amorphous aluminum tantalum titanium oxide (Ta/(Al+Ta+Ti) = 0.21, Ti/(Al+Ta+Ti) = 0.09) by ML-r2SCAN+rVV10 (remark: a learned potential made the glass) -> tensile modulus 140 GPa
amorphous titanium hafnium tellurium oxide (Ti0.42Hf0.35Te0.23O2) by ML-r2SCAN+rVV10 (remark: a learned potential made the glass) -> tensile modulus 100 GPa
amorphous Ba59Sn41 oxide by ML-r2SCAN+rVV10 (remark: a learned potential made the glass) -> tensile modulus 53 GPa
amorphous Fe28B23Si18Co31 by ML-DFT (r2SCAN) (remark: a learned potential made the glass; the modulus is about 15% above a fully relaxed glass's) -> tensile modulus 196 GPa
amorphous H56N21Co8C15 at 1.943 g/cm³ by ML-r2SCAN+rVV10 (remark: a learned potential made the glass) -> tensile modulus 81 GPa
amorphous W–Ir–Cr (61 at.% W, 27 at.% Ir and 12 at.% Cr) by ML-DFT (r2SCAN) (remark: a learned potential made the glass; the modulus is about 15% above a fully relaxed glass's) -> tensile modulus 212 GPa
amorphous SiAlON (30 at.% Si, 10 at.% Al, 30 at.% O and 30 at.% N) by ML-r2SCAN+rVV10 (remark: a learned potential made the glass) -> tensile modulus 172 GPa
amorphous Cr68B20Al12 oxynitride with 17% N by ML-r2SCAN+rVV10 (remark: a learned potential made the glass) -> tensile modulus 96 GPa
amorphous Ga28O34H38 at 2.465 g/cm³ by ML-r2SCAN+rVV10 (remark: a learned potential made the glass) -> tensile modulus 146 GPa
amorphous tungsten magnesium silicon oxide (Mg/(W+Mg+Si) = 0.29, Si/(W+Mg+Si) = 0.04) by ML-r2SCAN+rVV10 (remark: a learned potential made the glass) -> tensile modulus 47.3 GPa
amorphous tellurium niobium tantalum oxide (Nb/(Te+Nb+Ta) = 0.27, Ta/(Te+Nb+Ta) = 0.04) by ML-r2SCAN+rVV10 (remark: a learned potential made the glass) -> tensile modulus 55 GPa
amorphous Bi26Li34S40 by ML-r2SCAN+rVV10 (remark: a learned potential made the glass) -> tensile modulus 32.6 GPa